Estimated by a model fitted to DFT

| Compound | Method | Remark | Work of separation W<sub>sep</sub> [J/m^2] |
|---|---|---|---|
| cubic ScAuSn(100)/tetragonal Na<sub>2</sub>HgO<sub>2</sub>(001) | surrogate r2SCAN+rVV10 | - | 1.48 |
| zinc-blende BN(100)/monoclinic ZrSe<sub>3</sub>(001) | surrogate r2SCAN+rVV10 | - | 0.47 |
| hexagonal NbN(10-10)/rhombohedral CuAlO<sub>2</sub>(11-20) | surrogate r2SCAN+rVV10 | this method failed a lab check: work of separation | 1.11 |
| rhombohedral Bi(01-12)/W5Si3-type V<sub>5</sub>Si<sub>3</sub>(100) | surrogate r2SCAN+rVV10 | - | 2.87 |
| I4/mmm NbGa3(112) on P21/m HfSe3(101) | surrogate r2SCAN+rVV10 | this method failed a lab check: work of separation | 1.09 |
| C2/m Nb2Se(001) on P-3m1 PtTe2(0001) | surrogate r2SCAN+rVV10 | - | 0.64 |
| orthorhombic HfSi<sub>2</sub>(021)/rhombohedral Bi<sub>4</sub>Se<sub>3</sub>(0001) | surrogate r2SCAN+rVV10 | - | 0.68 |
| tetragonal ZnSiAs<sub>2</sub>(100)/tetragonal Cu<sub>2</sub>ZnSnSe<sub>4</sub>(100) | surrogate r2SCAN+rVV10 | - | 1.51 |
| CsCl-type TiRe(100)/hexagonal V<sub>2</sub>AlC(10-10) | surrogate r2SCAN+rVV10 | - | 3.34 |
| NiAl(110) coating on rutile-type SiO<sub>2</sub>(110) | surrogate r2SCAN+rVV10 | this method failed a lab check: a work of adhesion's change between two substrates | 0.78 |
| monoclinic NbSe<sub>3</sub>(001)/orthorhombic Al<sub>2</sub>TiO<sub>5</sub>(010) | surrogate r2SCAN+rVV10 | this method failed a lab check: work of separation | 0.68 |
| Pm-3m TiIr3(110) on Pm-3m LuPd(110) | surrogate r2SCAN+rVV10 | - | 4.36 |
| F-43m SiC(100) on I-42d CuPN2(101) | surrogate r2SCAN+rVV10 | - | 3.46 |
| orthorhombic BaAg<sub>2</sub>(011)/cubic SrMg(100) | surrogate r2SCAN+rVV10 | - | 1.2 |
| hexagonal VB<sub>2</sub>(10-11)/orthorhombic CaBr<sub>2</sub>(100) | surrogate r2SCAN+rVV10 | this method failed a lab check: work of separation | 0.35 |
| monoclinic HfTe<sub>3</sub>(001)/tetragonal SnO<sub>2</sub>(101) | surrogate r2SCAN+rVV10 | this method failed a lab check: work of separation | 0.45 |
| A15 Nb<sub>3</sub>Te(110)/HfO<sub>2</sub>(010) (Pbca) | surrogate r2SCAN+rVV10 | this method failed a lab check: work of separation | 2.46 |
| P21/c MoO2(10-1) on Pm-3m YAg(110) | surrogate r2SCAN+rVV10 | - | 2.72 |
| trigonal SrMg<sub>2</sub>N<sub>2</sub>(0001)/cubic SnF<sub>3</sub>(100) | surrogate r2SCAN+rVV10 | - | 1.15 |
| Pd(111) on RhSi(001) (FeSi structure) | surrogate r2SCAN+rVV10 | this method has passed no lab check, and failed one on pairs that react | 3.63 |
| P41212 TeO2(101) on P-31m CaSb2O6(11-20) | surrogate r2SCAN+rVV10 | - | 1.17 |
| H-phase Ti<sub>2</sub>AlN(10-10)/orthorhombic perovskite BaTiO<sub>3</sub>(100) | surrogate r2SCAN+rVV10 | this method failed a lab check: work of separation | 1.68 |
| tetragonal Ta<sub>2</sub>Ni(211)/trigonal Sb<sub>2</sub>Te(0001) | surrogate r2SCAN+rVV10 | - | 2.31 |
| P-6m2 WN(10-10) on F-43m CdTe(100) | surrogate r2SCAN+rVV10 | this method failed a lab check: work of separation | 0.42 |
| P-421c Pd4Se(001) on I4/mmm SrO2(001) | surrogate r2SCAN+rVV10 | this method failed a lab check: work of separation | 1.11 |
| orthorhombic ScGe(111)/bct In(110) | surrogate r2SCAN+rVV10 | - | 1.27 |
| body-centered cubic Nb(100)/tetragonal TiAlN<sub>2</sub>(001) [rock salt (100)] | surrogate r2SCAN+rVV10 | - | 3.29 |
| Pm-3m YAg(111) on F-43m YNiBi(110) | surrogate r2SCAN+rVV10 | this method failed a lab check: work of separation | 1.98 |
| Pm-3n V3Si(110) on Pm-3m Ca3BiN(110) | surrogate r2SCAN+rVV10 | this method failed a lab check: work of separation | 2.58 |
| P213 RuSi(100) on Fm-3m CaO(100) | surrogate r2SCAN+rVV10 | - | 1.47 |
| bct In(101)/cubic LaSb(100) | surrogate r2SCAN+rVV10 | - | 0.92 |
| tetragonal Ni<sub>2</sub>B(110)/trigonal BiPO<sub>4</sub>(0001) | surrogate r2SCAN+rVV10 | this method failed a lab check: work of separation | 1.59 |